Learned estimates of DFT results.

compound & symmetry & method & result \\
\hline
Cu5RhZn6(110) slab & Cmmm, orthorhombic & ML-RPBE & ΔE_CO* (RPBE) -1.00 eV \\
Fe4Ga2Zr(110) slab & Pnnm, orthorhombic & ML-r2SCAN meta-GGA & r²SCAN adsorption energy of O -1.98 eV \\
Ac4Ga2N5P(101) slab & C2/c, monoclinic & an ML model of the study of adsorption in HSE06 (starting from r2SCAN+rVV10's structures) & adsorption energy E_ads of S at the HSE06 level -1.71 eV \\
Ca2Se4Ti(011) slab & Immm, orthorhombic & an ML model of the study of adsorption in HSE06+D4 (starting from r2SCAN's structures) & E_ads(H) from HSE06+D4 0.21 eV \\
Co3Ga8In2Rh4Ti3(10-11) slab & R-3m, rhombohedral & ML-r2SCAN meta-GGA & adsorption energy of OH calculated with the r²SCAN functional -1.20 eV \\
PaPtSe(101) slab & P4/nmm, tetragonal & ML-RPBE & ΔE_O (RPBE) -1.80 eV \\
ordered WSn0.5Si1.5(0001) slab & P63/m, hexagonal & ML-RPBE & ΔE_N (RPBE) -0.29 eV \\
AgAs3Sn2(010) slab & Cc, monoclinic & an ML model of the study of adsorption in HSE06 (starting from r2SCAN+rVV10's structures) & E_ads of HCOO (HSE06) -0.95 eV \\